Machine-learning estimates, not calculations

ML-estimated r²SCAN+rVV10 predicts that tetragonal TiAl(101) grown on hexagonal Pd2Ge(11-21) has a work of separation of 3.4 J m⁻².
ML-estimated r²SCAN+rVV10 predicts that Im-3m Mo(110) on P4/mcc NbTe4(100) has a work of separation of 2.07 J m⁻².
ML-estimated r²SCAN+rVV10 predicts that P63/m Nb3S4(11-20) on I4/mmm Ca4Bi2O(001) (remark: this method failed a lab check: work of separation) has a work of separation of 0.58 J m⁻².
ML-estimated r²SCAN+rVV10 gives tetragonal InGaSb2(100) [zincblende (110)] grown on hexagonal CrSi2(10-10) a work of separation of 1.93 J m⁻².
ML-estimated r²SCAN+rVV10 gives SiO2(100) (P4_32_12) grown on rhombohedral La2GeI2(0001) a work of separation of 0.51 J m⁻².
ML-estimated r²SCAN+rVV10 predicts that tetragonal PaAs2(001) grown on orthorhombic Sr3As4(110) (remark: this method failed a lab check: work of separation) has a work of separation of 0.78 J m⁻².
ML-estimated r²SCAN+rVV10 gives P4/mmm MnIr(112) on P42/mnm IrO2(110) a work of separation of 3.3 J m⁻².
ML-estimated r²SCAN+rVV10 gives rhombohedral MoS2(0001) grown on hexagonal Na3Sb(10-10) a work of separation of 0.34 J m⁻².
ML-estimated r²SCAN+rVV10 predicts that cubic BaMoO3(100) grown on orthorhombic LaAsTe(001) (remark: this method failed a lab check: work of separation) has a work of separation of 1.6 J m⁻².
ML-estimated r²SCAN+rVV10 gives Fm-3m Rb2O(100) on P63/mmc MoSe2(0001) a work of separation of 0.35 J m⁻².
ML-estimated r²SCAN+rVV10 predicts that cubic KZnF3(100) grown on cubic Ge(100) has a work of separation of 0.8 J m⁻².
ML-estimated r²SCAN+rVV10 predicts that a Pt(001) coating on WB(112) (remark: this method has passed no lab check, and failed one on pairs that react) has a work of separation of 4.62 J m⁻².
ML-estimated r²SCAN+rVV10 predicts that orthorhombic GeSe(100) grown on rhombohedral Bi2Te3(0001) has a work of separation of 0.34 J m⁻².
ML-estimated r²SCAN+rVV10 predicts that tetragonal MnF2(100) grown on tetragonal CuInSe2(110) has a work of separation of 0.39 J m⁻².
ML-estimated r²SCAN+rVV10 predicts that orthorhombic Cr3C2(001) grown on cubic ScAl3(100) has a work of separation of 3.69 J m⁻².
ML-estimated r²SCAN+rVV10 predicts that orthorhombic YGe3(010) grown on cubic K2PtCl6(110) (remark: this method failed a lab check: work of separation) has a work of separation of 2.16 J m⁻².
ML-estimated r²SCAN+rVV10 gives body-centered cubic Ta(100) grown on sillenite-type Bi12GeO20(100) (remark: this method failed a lab check: work of separation) a work of separation of 3.68 J m⁻².
ML-estimated r²SCAN+rVV10 predicts that tetragonal Sr2Nb5O9(001) grown on hexagonal YCu5(0001) has a work of separation of 2.14 J m⁻².
ML-estimated r²SCAN+rVV10 predicts that P4/mmm NbIr(100) on Fm-3m Ir(110) has a work of separation of 5.67 J m⁻².
ML-estimated r²SCAN+rVV10 predicts that hexagonal Pm(0001) grown on hexagonal Ti2GaC(10-10) has a work of separation of 2.25 J m⁻².
ML-estimated r²SCAN+rVV10 predicts that hexagonal NbAu2(11-20) grown on orthorhombic YGe(001) has a work of separation of 2.6 J m⁻².
ML-estimated r²SCAN+rVV10 predicts that tetragonal TbPO4(110) grown on orthorhombic AlGaN2(110) [wurtzite (10-10)] has a work of separation of 1.26 J m⁻².
ML-estimated r²SCAN+rVV10 predicts that monoclinic Ni3Sn4(100) grown on tetragonal MoSi2(001) has a work of separation of 3.1 J m⁻².
ML-estimated r²SCAN+rVV10 gives cubic FeCo(110) grown on cubic Ge(100) (remark: this method failed a lab check: work of separation) a work of separation of 2.8 J m⁻².
ML-estimated r²SCAN+rVV10 predicts that cubic CoSi2(111) grown on hexagonal BaAg5(0001) has a work of separation of 2.08 J m⁻².
ML-estimated r²SCAN+rVV10 predicts that rhombohedral perovskite LaCuO3(11-20) grown on orthorhombic YF3(010) (remark: this method failed a lab check: work of separation) has a work of separation of 0.92 J m⁻².
ML-estimated r²SCAN+rVV10 gives fcc Cu(110) grown on monoclinic TiS3(001) (remark: this method failed a lab check: work of separation) a work of separation of 1.49 J m⁻².
ML-estimated r²SCAN+rVV10 gives P-3m1 TiSe2(0001) on P63/mmc Ti2GaN(10-10) a work of separation of 0.98 J m⁻².
ML-estimated r²SCAN+rVV10 gives C2/m NbAs2(10-1) on P63/mmc Pm(0001) a work of separation of 2.68 J m⁻².
ML-estimated r²SCAN+rVV10 gives monoclinic MgV2O6(001) grown on orthorhombic KO(110) a work of separation of 1.1 J m⁻².
ML-estimated r²SCAN+rVV10 gives a Pd(001) coating on Ti-terminated TiB2(0001) (remark: this method has passed no lab check, and failed one on pairs that react) a work of separation of 6.08 J m⁻².
ML-estimated r²SCAN+rVV10 gives tetragonal YSi2(103) grown on tetragonal FePd(001) a work of separation of 4.21 J m⁻².